# Machine-learning estimates for possibly hypothetical materials

Task: estimate the ML-optB86b-vdW result for HfNF (P21/m).
Answer: E_f -2.71 eV per atom

Q: What does ML-r2SCAN+rVV10 give for the Fm-3m Rh(111)/P-3c1 Mg4Nb2O9(0001) interface (remark: this method failed a lab check)?
A: The ideal work of separation (W_sep) is 0.97 J m⁻².

Task: estimate the ML-r2SCAN result for the V_Te^{×} defect in Cu3NbTe3S (R3m, No. 160) (Te-rich).
Answer: formation enthalpy 3.62 eV

Q: What does ML-r2SCAN+rVV10 give for Sc2Ta5O2 (I4/mmm, No. 139)?
A: The G is 75 GPa.